ThPtGe (P-62m, #189)
functional: ML-r2SCAN meta-GGA
ρ(300 K): 64 uOhm cm

Y5Sn2Ge2 (Cmce)
functional: ML-r2SCAN meta-GGA
ρ(300 K): 96 uOhm cm

Fe2CoRh (C2/m, #12)
functional: ML-DFT (PBEsol)
ρ(300 K): 5 uOhm cm

ZrTiSb (I4/mmm, #139)
functional: ML-r2SCAN meta-GGA
ρ(300 K): 28 uOhm cm

Y3Pd6Zn2 (Im-3m, #229)
functional: ML-r2SCAN meta-GGA
ρ(300 K): 34 uOhm cm

palladium antimonide (P6_3/mmc, #194)
functional: ML-PBEsol + SOC
ρ(300 K): 15 uOhm cm

Sc3SeS3 (Cm, #8)
functional: ML-r2SCAN meta-GGA
ρ(300 K): 38 uOhm cm

Ru2SiB2 (I4/mmm, #139)
functional: ML-r2SCAN meta-GGA
ρ(300 K): 12 uOhm cm